Machine-learning estimates, not calculations

Er(0001) on top of NdTe(100) was studied in estimated r²SCAN+rVV10, where its work of separation per unit area equals 1.61 J/m².